Pm-3m TmTl(110) on Fm-3m Pb(111)
functional: ML-r2SCAN+rVV10
contact potential: 0.05 eV

P21/m TaSe3(10-1) on I4/mmm TiAl3(001)
functional: ML-r2SCAN+rVV10
contact potential: 0.88 eV

Rh(111) [Fm-3m] with a ScAl<sub>3</sub>(111) [Pm-3m] overlayer, fit 2
functional: ML-r2SCAN+rVV10
contact potential: -0.82 eV

C2/m Pt3Si(110) on Fm-3m Ir(110)
functional: ML-r2SCAN+rVV10
contact potential: 0.35 eV

Pd<sub>2</sub>Si(10-10) [P-62m] with a Ta<sub>5</sub>N<sub>6</sub>(10-10) [P6<sub>3</sub>/mcm] overlayer
functional: ML-r2SCAN+rVV10
contact potential: -0.89 eV

MnIr(101) [P4/mmm] with a Cu(111) [Fm-3m] overlayer
functional: ML-r2SCAN+rVV10
contact potential: -0.07 eV

La(0001) [P6<sub>3</sub>/mmc] with an Y<sub>3</sub>Ge<sub>5</sub>(010) [Fdd2] overlayer
functional: ML-r2SCAN+rVV10
contact potential: 0.83 eV

IrGe<sub>4</sub>(10-11) [P3<sub>1</sub>21] with a MoP<sub>2</sub>(010) [Cmc2<sub>1</sub>] overlayer
functional: ML-r2SCAN+rVV10
contact potential: 0.33 eV

NdSe(100) [Fm-3m] with a W(100) [Im-3m] overlayer
functional: ML-r2SCAN+rVV10
contact potential: 1.83 eV

DyH<sub>2</sub>(110) [Fm-3m] with a TaGe<sub>2</sub>(10-10) [P6<sub>2</sub>22] overlayer
functional: ML-r2SCAN+rVV10
contact potential: 2.22 eV

R-3m SrSn2As2(0001) on Fd-3m NdPt2(110)
functional: ML-r2SCAN+rVV10
contact potential: 0.11 eV

Zr<sub>3</sub>AlN(001) [Cmcm] with a Re(10-10) [P6<sub>3</sub>/mmc] overlayer
functional: ML-r2SCAN+rVV10
contact potential: 1.00 eV

Pm-3m CuAu3(100) on P63/mmc Ta4AlC3(0001), fit 2
functional: ML-r2SCAN+rVV10
contact potential: 0.12 eV

Cu<sub>2</sub>SnTe<sub>3</sub>(010) [Imm2] with a MoO<sub>2</sub>(100) [P4<sub>2</sub>/mnm] overlayer
functional: ML-r2SCAN+rVV10
contact potential: 1.62 eV

Cr<sub>5</sub>B<sub>3</sub>(101) [I4/mcm] with a ZrB<sub>2</sub>(10-11) [P6/mmm] overlayer
functional: ML-r2SCAN+rVV10
contact potential: -0.66 eV

P-6m2 WC(10-10) on P4/mmm FePt(101)
functional: ML-r2SCAN+rVV10
contact potential: 0.77 eV